Properties predicted by machine learning for known or invented materials (not first-principles results)

We ran ML-r²SCAN+rVV10 on CsSnICl2 in P21/m (at 300 K) and found that its median free path (heat carriers) is 5.9 nm.
When Y₃Mn₃Ge₂ in No. 63 is calculated with ML-r²SCAN, the daylight through a 10 nm film is 29.7 %.
We ran ML-r²SCAN+rVV10 on K₂NbSe₃ in No. 193 and found that its states at Fermi level is 0.294 per eV per atom.
We ran ML-r²SCAN on Ba₆Mg₃Cu₄Ge₃Se₆ in No. 10 and found that its states at Fermi level is 0.146 per eV per atom.